Please note that all values here are machine-learned estimates of the indicated method's results, not actual calculations or measurements. Some random noise has been added.

System: P on a host lattice site at the boundary between Ge(001) and a film of Er3Si5 (remark: an idealized interface); functional: ML-r2SCAN; interfacial segregation energy: about -2.02 eV.
In ML-r2SCAN, the bulk-to-interface transfer energy (dopant energy at the best interface site minus that in the semiconductor) associated with substitutional Zn on the Si site at the amorphous Al0.6Si0.4O1.7/Si(001) interface (remark: an idealized interface; a learned potential made the glass) is 0.0 eV.
The ML-r2SCAN result for the segregation energy (energy change on moving the dopant from inside the semiconductor to its most stable interface site) of an interface between Sc3Si5 and Si(001) containing Ga occupying one Si site (remark: an idealized interface) is -0.9 eV.
We report the ML-r2SCAN best-site segregation energy for an interface between Nb3Ir and Si(111) containing interstitial vanadium (remark: an idealized interface) as -2.8 eV.
For Si substituting for Ge located at the Ge(111)/Rh2Ge boundary (remark: an idealized interface), the interface segregation energy expected from ML-r2SCAN is -0.8 eV.
Entry for an interface between Ta2Co and Si(001) containing Mg on a host lattice site (remark: an idealized interface): ML-r2SCAN interfacial dopant segregation energy = about -2.6 eV.
At the ML-r2SCAN level, the best-site segregation energy for Bi on the Si sublattice sitting between the Zr6FeAl2 film and the Si(001) surface (remark: an idealized interface) is -1.2 eV.
Entry for Cr3Si on Si(110) with Mn at an interstitial site at the interface (remark: an idealized interface): ML-r2SCAN segregation energy = -2.7 eV.
